Values estimated by a neural network for real and hypothetical materials (not simulated directly).

Im-3m Mo(111) on P42/mnm ZnSb2O6(101), fit 2; ML-r²SCAN+rVV10 with HSE06 band edges (remark: this method failed a lab check); electron barrier -0.41 eV
InCd2CuS4 (Pmn21), Cu–Cd exchange defect, charge: 0; ML-r2SCAN meta-GGA; energy to exchange two nearby atoms 0.18 eV
SrNb3O7N (Cm); ML-r2SCAN meta-GGA; mean electron mass 0.96 m_e
SiGa2 (P43212), (001) surface plane; ML-r2SCAN meta-GGA; ionization energy 4.85 eV